Estimated by a model fitted to DFT

Calculations on scandium substituting for molybdenum beside nitrogen on the sulfur site in 2H-MoS2 [P63/mmc] with ML-HSE06 yield a binding energy of the pair in charge state -3 of -0.69 eV.
Calculations on an extra Mn atom between lattice sites paired with S on the Si sublattice at nearest-neighbour distance in diamond cubic Si [Fd-3m] with ML-predicted HSE06 yield a binding energy (positive if they attract) (Fermi level at mid-gap) of 1.23 eV.
Calculations on the +3 state of interstitial Bi in TiO2 (anatase) with estimated r2SCAN yield a migration barrier of 1.28 eV.
Calculations on B on C's site next to Be on Si's site in 3C-SiC with estimated HSE06 yield a binding energy in the neutral charge state of 1.7 eV.